Approximate values from a learned model for real and hypothetical materials.

[ML-r2SCAN+rVV10] Ca3PuBr8 (space group R-3m): spacing of the two lowest conduction bands in the spin channel of the CBM = 0.18 eV
[ML-r2SCAN] NaGaO2 (space group P63/mmc): atomization energy per atom = 4.42 eV/atom
[ML-r2SCAN+rVV10 with HSE06 band edges] Pa-3 SrN2O6(110) on Fm-3m CaO(100): ΔE_c (SrN2O6 relative to CaO) = -2.82 eV
[ML-r2SCAN] NaPdAl (space group P-62m): average interband dielectric loss factor ε″ over the 800–2500 nm band = 40.7